compound & symmetry & system & functional & remark & result \\
\hline
amorphous Si73Ta18Sc9 oxynitride with 17% N & - & - & ML-DFT-r2SCAN & a learned potential made the glass & estimated gap with tail states 3.0 eV \\
Ni₃Si–AlGaN₂(101̄0) interface & - & - & ML-r²SCAN with HSE06 band edges & this method failed a lab check & electron barrier 2.0 eV \\
monoclinic O1 Sb2 Se2 & C2/m, no. 12 & vacant Se site, in the growth that favours it most & ML-r²SCAN+rVV10 with HSE06 band edges & further charges may be stable & formation energy with Fermi level in mid gap 0.8 eV \\
RhPb–diamond(110) interface & - & - & ML-DFT-r2SCAN & - & interface energy 4.4 J/m² \\